Machine-learning estimates, not calculations

Within surrogate r2SCAN+rVV10, ThGe (100) (Fm-3m) covered by In (110) (I4/mmm) is found to have a work of interfacial separation of 1.35 J m⁻².
Within surrogate r2SCAN+rVV10, Pd2B (110) (Pnnm) covered by TaMoN (001) (P4/nmm) is found to have a work of interfacial separation of 1.89 J m⁻².
Pbam Y4C5(110) on Fm-3m CdF2(111) was studied in surrogate r2SCAN+rVV10 (remark: this method failed a lab check: work of separation), where its work of interfacial separation equals 2.03 J m⁻².
Within surrogate r2SCAN+rVV10, Pm-3n Nb3Sn(110) on Immm V3B4(001) is found to have a work of interfacial separation of 5.11 J m⁻².